TmSmK₂P₄S₁₄ [P2₁/c] by ML-DFT-r2SCAN (remark: 4f moments left out) => magnetic moment 0.000 μB/atom
Cu₃PrRb₃SeBr₇ [P2₁/c] by ML-r2SCAN+SOC => conduction spin splitting 0.0 meV